All values below are estimates from a machine-learned model of what the named method would give, not calculations or measurements. Some random noise has been added.

In the ML-estimated hybrid DFT (HSE06) description of the vacancy-dopant cluster GaP3V in silicon-I, the total binding energy (fully separated minus clustered, neutral charge states throughout) is about 6.43 eV.
Note that the ML-estimated DFT (r2SCAN) interface segregation energy (lowest-energy interface site minus semiconductor bulk site) for the Ta interstitial at the interface of silicon(110) with an overlayer of iron tetraboride (relaxed from COD 1512396) (remark: an idealized interface) is about -2.2 eV.
We consider a single SbAs3V defect in silicon, for which the ML-estimated hybrid DFT (HSE06) cluster binding energy (isolated neutral vacancy and dopants minus the neutral cluster) is 7.1 eV.
The entry for the Rh2Ge/SiGe(001) interface with Li at an interstitial site (remark: an idealized interface) records the ML-estimated DFT (r2SCAN) segregation energy (minimum dopant energy over interface sites minus its energy within the semiconductor) as -0.4 eV.
Question: For Al on a host lattice site at the buried interface of LaGa2 (relaxed from COD 8101139)-covered germanium(001) (remark: an idealized interface), what is the energy of segregation (dopant at the optimal interface site minus dopant in the semiconductor) in ML-estimated DFT (r2SCAN)? Answer: about -0.8 eV.
